Surrogate-model predictions

ML-predicted r²SCAN+rVV10 gives a Zr(10-11) [P6_3/mmc]/LiO(10-12) [P6_3/mmc] junction (remark: this method failed a lab check: work of separation) a work of separation of 8.92 J/m². ML-predicted r²SCAN+rVV10 gives a MoP2(111) [Cmc2_1]/TaN(10-11) [P-6m2] junction a work of separation of 3.98 J/m². ML-predicted r²SCAN+rVV10 gives a CuInS2(110) [I-42d]/LuNiSb(110) [F-43m] junction a work of separation of 1.66 J/m². ML-predicted r²SCAN+rVV10 predicts that a ZrNi3(10-10) [P6_3/mmc]/YZn(111) [Pm-3m] junction has a work of separation of 3.52 J/m². ML-predicted r²SCAN+rVV10 predicts that Pnma IrSi(011) on Ibam SiS2(110) (remark: this method failed a lab check: work of separation) has a work of separation of 0.36 J/m². ML-predicted r²SCAN+rVV10 predicts that P63/mcm Zr5Al3C(10-11) on R-3m RbSmSe2(10-14) (remark: this method failed a lab check: work of separation) has a work of separation of 1.48 J/m². ML-predicted r²SCAN+rVV10 predicts that a RbYS2(10-11) [R-3m]/AlN(10-10) [P6_3mc] junction has a work of separation of 0.56 J/m². ML-predicted r²SCAN+rVV10 predicts that a CuAl2(110) [I4/mcm]/Ta2AlC(0001) [P6_3/mmc] junction has a work of separation of 4.12 J/m². ML-predicted r²SCAN+rVV10 predicts that a BaNbO3(100) [Pm-3m]/Co2AlSi2(01-11) [P-3m1] junction has a work of separation of 1.65 J/m². ML-predicted r²SCAN+rVV10 predicts that a TbHg(110) [Pm-3m]/C(100) [Fd-3m] junction (remark: this method failed a lab check: work of separation) has a work of separation of 3.26 J/m². ML-predicted r²SCAN+rVV10 predicts that a Pb(111) [Fm-3m]/As2Te3(001) [C2/m] junction (remark: this method failed a lab check: work of separation) has a work of separation of 0.5 J/m². ML-predicted r²SCAN+rVV10 gives a Ti2N(110) [P4_2/mnm]/TaGe2(10-10) [P6_222] junction a work of separation of 3.9 J/m². ML-predicted r²SCAN+rVV10 gives a Ca4As2O(101) [I4/mmm]/ZnF2(110) [P4_2/mnm] junction a work of separation of 1.3 J/m². ML-predicted r²SCAN+rVV10 predicts that R-3m HgIn(10-14) on P63/mmc AuSn(10-11) has a work of separation of 1.43 J/m². ML-predicted r²SCAN+rVV10 predicts that Pm-3m SrTl(111) on Fd-3m Co3O4(111) (remark: this method failed a lab check: work of separation) has a work of separation of 2.99 J/m². ML-predicted r²SCAN+rVV10 predicts that P6/mmm NbB2(0001) on P63/mcm Hf5Si3(0001) has a work of separation of 5.01 J/m². ML-predicted r²SCAN+rVV10 predicts that P212121 As2O5(100) on Pm-3m SrTiO3(100) has a work of separation of 1.69 J/m². ML-predicted r²SCAN+rVV10 predicts that a V3B4(001) [Immm]/Au(110) [Fm-3m] junction has a work of separation of 3.83 J/m². ML-predicted r²SCAN+rVV10 predicts that a Pt2Si(100) [I4/mmm]/Sr3Sn2O7(100) [Cmcm] junction (remark: this method failed a lab check: work of separation) has a work of separation of 1.17 J/m². ML-predicted r²SCAN+rVV10 gives the interface between Pd(111) and SrVO3(110) (remark: this method has passed no lab check, and failed one on pairs that react) a work of separation of 1.3 J/m². ML-predicted r²SCAN+rVV10 predicts that a Tl(10-10) [P6_3/mmc]/Al(110) [Fm-3m] junction has a work of separation of 1.04 J/m². ML-predicted r²SCAN+rVV10 predicts that an IrGe4(0001) [P3_121]/Ti2InN(0001) [P6_3/mmc] junction has a work of separation of 4.27 J/m². ML-predicted r²SCAN+rVV10 predicts that a Cu(110) [Fm-3m]/InS(100) [Pnnm] junction (remark: this method failed a lab check: work of separation) has a work of separation of 1.41 J/m². ML-predicted r²SCAN+rVV10 gives the interface between CuZn(110) and RuB2(110) (remark: this method has passed no lab check, and failed one on pairs that react) a work of separation of 3 J/m². ML-predicted r²SCAN+rVV10 gives F-43m SiGe(110) on Cmcm Gd3NbO7(100) a work of separation of 1.43 J/m². ML-predicted r²SCAN+rVV10 gives a Ni3Si(110) [Pm-3m]/Nb2Se(001) [C2/m] junction a work of separation of 2.65 J/m². ML-predicted r²SCAN+rVV10 predicts that a NiTe2(0001) [P-3m1]/NbB(010) [Cmcm] junction has a work of separation of 2.8 J/m². ML-predicted r²SCAN+rVV10 predicts that a GaAs(100) [F-43m]/Sr2TiO4(001) [I4/mmm] junction has a work of separation of 1.17 J/m². ML-predicted r²SCAN+rVV10 gives a PdSi(101) [Pnma]/PtSi(011) [Pnma] junction a work of separation of 2.17 J/m². ML-predicted r²SCAN+rVV10 gives a FePt(100) [P4/mmm]/Al(100) [Fm-3m] junction a work of separation of 4.3 J/m². ML-predicted r²SCAN+rVV10 predicts that the interface between Mo(110) and B-terminated MgB2(10−14) (remark: this method has passed no lab check, and failed one on pairs that react) has a work of separation of 3.44 J/m². ML-predicted r²SCAN+rVV10 gives a TmAu(111) [Pm-3m]/MoO2(100) [P2_1/c] junction a work of separation of 2.65 J/m².